VLi2NaSe4 in No. 111
functional: ML-r2SCAN+rVV10
electron band mass: 3.3 mₑ

Bi2O9Se2 in No. 2
functional: ML-r2SCAN
electron band mass: 1.37 mₑ

NiMoO4·H2O in No. 15
functional: ML-r2SCAN+U
electron band mass: 4.2 mₑ

CaSiTe3 in No. 148
functional: ML-r2SCAN+rVV10
electron band mass: 0.74 mₑ

K4Sn2O19Al8H2 in No. 15
functional: ML-r2SCAN
electron band mass: 0.50 mₑ

CuLiNaO2 in No. 2
functional: ML-r2SCAN+U
electron band mass: 6.4 mₑ

ZrAg3CsS4 in No. 215
functional: ML-r2SCAN+rVV10
electron band mass: 0.38 mₑ

LuKFr2Cl6 in No. 225
functional: ML-r2SCAN+rVV10
electron band mass: 0.42 mₑ

C6H6CeFO8S in No. 2
functional: ML-r2SCAN+rVV10
electron band mass: 20.9 mₑ

La2Te3 in No. 12
functional: ML-r2SCAN+rVV10
electron band mass: 0.50 mₑ

BiBSbAs2O9 in No. 6
functional: ML-r2SCAN
electron band mass: 2.19 mₑ

Al2Sr3Ge4CO12 in No. 17
functional: ML-r2SCAN
electron band mass: 0.46 mₑ

TcCoF6 in No. 148
functional: ML-r2SCAN+U
electron band mass: 14.8 mₑ

In4Pu3Nd2O18 in No. 71
functional: ML-r2SCAN
electron band mass: 6.9 mₑ

AlLi3Te3 in No. 14
functional: ML-r2SCAN+rVV10
electron band mass: 0.93 mₑ

Sr2Ba2As3 in No. 12
functional: ML-r2SCAN+rVV10
electron band mass: 0.74 mₑ

SrCaAgF5 in P21/c
functional: ML-r2SCAN
electron band mass: 0.66 mₑ

SmNdTeS2 in No. 164
functional: ML-r2SCAN+rVV10
electron band mass: 0.68 mₑ

SnPbLi2Cl6 in No. 146
functional: ML-r2SCAN+rVV10
electron band mass: 1.51 mₑ

Y2BaSi3O10 in No. 11
functional: ML-r2SCAN
electron band mass: 0.52 mₑ

TlBO2 in No. 46
functional: ML-r2SCAN
electron band mass: 0.81 mₑ

AuLi3S2 in No. 72
functional: ML-r2SCAN+rVV10
electron band mass: 0.43 mₑ

Ag2CaGeS4 in No. 111
functional: ML-r2SCAN
electron band mass: 0.271 mₑ

Re2TlKO8 in No. 4
functional: ML-r2SCAN
electron band mass: 6.1 mₑ

TcMgGd2Ac2O9 in No. 44
functional: ML-r2SCAN
electron band mass: 9.5 mₑ

NaTi3(HPO4)2(PO4) in C2/c
functional: ML-r2SCAN
electron band mass: 13.1 mₑ

Sr3Yb2O5Te in P4/mmm
functional: ML-r2SCAN
electron band mass: 28 mₑ

Mg5Rb2P2IO5 in No. 2
functional: ML-r2SCAN
electron band mass: 1.24 mₑ

Ba3Ge2WO9 in No. 12
functional: ML-r2SCAN+U
electron band mass: 1.22 mₑ

C10H20MoN2O2 in No. 4
functional: ML-r2SCAN
electron band mass: 18.6 mₑ

CsBaNaGeO4 in P-1
functional: ML-r2SCAN
electron band mass: 0.42 mₑ

CoLaSeSF2 in No. 1
functional: ML-r2SCAN+rVV10
electron band mass: 1.60 mₑ